Estimates from a network trained on simulations for known or invented materials (not simulated directly)

Crystal; Space group; Method; E_surf [J m-2]
PdGeTeO6(11-22) slab; No. 149; ML-r2SCAN meta-GGA; 1.14